Estimates for ideal, clean interfaces

Zr₃O (101̄1)/TaP (103) by ML-r2SCAN+rVV10 -> work of separation 3.2 J/m²
FeSn (0001)/BaCl₂ (001) by ML-r2SCAN+rVV10 (remark: this method failed a lab check: work of separation) -> work of separation 0.5 J/m²
Zr₂Si (001)/TiN (100) by ML-r2SCAN+rVV10 -> work of separation 3.3 J/m²
BeS (100)/ZnWO₄ (010) by ML-r2SCAN+rVV10 -> work of separation 1.6 J/m²